Surrogate-model predictions

film of tetragonal BaSe3(101) on trigonal SrGeTeO6(11-22) by ML-predicted r2SCAN+rVV10 -> work of separation 1.03 J/m²
P21/m TaSe3(10-1) on P21/m Pt6Si5(001) by ML-predicted r2SCAN+rVV10 -> work of separation 0.79 J/m²
film of orthorhombic Cu2SnTe3(101) on rhombohedral Y2C(0001) by ML-predicted r2SCAN+rVV10 -> work of separation 2.17 J/m²
Pt(001) on a HfO2(001) (baddeleyite type) substrate by ML-predicted r2SCAN+rVV10 (remark: this method failed a lab check: a work of adhesion's change between two substrates) -> work of separation 1.51 J/m²
Al(001) on an YB-terminated aluminium diboride-structured YB2(11−21) substrate by ML-predicted r2SCAN+rVV10 (remark: this method has passed no lab check, and failed one on pairs that react) -> work of separation 2.51 J/m²
Pm-3m AuZn(110) on Cmcm TaB(001) by ML-predicted r2SCAN+rVV10 -> work of separation 3.3 J/m²
film of hexagonal HfB2(10-11) on hexagonal Ta5N6(0001) by ML-predicted r2SCAN+rVV10 -> work of separation 3.15 J/m²
film of cubic Ir3Ge7(110) on cubic NbO(110) by ML-predicted r2SCAN+rVV10 -> work of separation 2.31 J/m²
film of cubic Ni(111) on tetragonal La2O2Te(101) by ML-predicted r2SCAN+rVV10 (remark: this method failed a lab check: work of separation) -> work of separation 0.92 J/m²
Pm-3m ZrRu(110) on F-43m GaP(110) by ML-predicted r2SCAN+rVV10 (remark: this method failed a lab check: work of separation) -> work of separation 2.86 J/m²
film of rhombohedral Bi(0001) on cubic TiC(100) by ML-predicted r2SCAN+rVV10 -> work of separation 0.62 J/m²
film of cubic ScPdSb(110) on tetragonal InGaSb2(100) [zincblende (110)] by ML-predicted r2SCAN+rVV10 -> work of separation 1.87 J/m²
film of cubic Pt(110) on trigonal Ho2O2Se(01-11) by ML-predicted r2SCAN+rVV10 (remark: this method failed a lab check: work of separation) -> work of separation 1.91 J/m²
film of cubic PbTiO3(110) on cubic Co3O4(110) by ML-predicted r2SCAN+rVV10 -> work of separation 2.5 J/m²
film of orthorhombic Cu3Sn(100) on cubic Pd(100) by ML-predicted r2SCAN+rVV10 -> work of separation 3.42 J/m²
Cu(001) on a SiO2(111) (α-cristobalite type) substrate by ML-predicted r2SCAN+rVV10 (remark: this method failed a lab check: a work of adhesion's change between two substrates) -> work of separation 0.82 J/m²
Pnnm FeP2(010) on Pbca HfO2(010) by ML-predicted r2SCAN+rVV10 -> work of separation 1.84 J/m²
film of orthorhombic PdSi(011) on W(110) (Im-3m) by ML-predicted r2SCAN+rVV10 -> work of separation 3.82 J/m²
Cmcm CaTi2O4(010) on Pmn21 Cu2ZnSiS4(110) by ML-predicted r2SCAN+rVV10 (remark: this method failed a lab check: work of separation) -> work of separation 1.31 J/m²
P63/mmc Ru(10-11) on I4/mmm MoSi2(101) by ML-predicted r2SCAN+rVV10 -> work of separation 5.07 J/m²
film of cubic ZrRu(110) on cubic LaMg(100) by ML-predicted r2SCAN+rVV10 -> work of separation 2.5 J/m²
film of cubic KF(100) on cubic BaS(100) by ML-predicted r2SCAN+rVV10 -> work of separation 0.37 J/m²
film of cubic SrTl(110) on cubic BeSe(110) by ML-predicted r2SCAN+rVV10 (remark: this method failed a lab check: work of separation) -> work of separation 0.69 J/m²
film of hexagonal Co(10-10) on orthorhombic AgCuS(010) by ML-predicted r2SCAN+rVV10 (remark: this method failed a lab check: work of separation) -> work of separation 2.2 J/m²